# ML estimates for known or invented materials (not first-principles results)

According to ML-r2SCAN+rVV10, CaZrO3 (010)/NbP (001) has a shortest nearest-neighbor distance across the interface of 2.07 Å.

At the ML-r2SCAN+SOC level, Zn2K2SbAs (space group P4mm, #99) shows a conduction band spin-splitting energy of 0.0 meV.

At the ML-r2SCAN level, GaAl32Nb7La7Ba (space group P-6m2, #187) shows an imaginary part of the dielectric constant due to interband transitions at 2 eV of 25.3.

According to ML-r2SCAN, LaPoF (space group P63/mmc, #194) has an Eb (electron polaron) of 25 meV.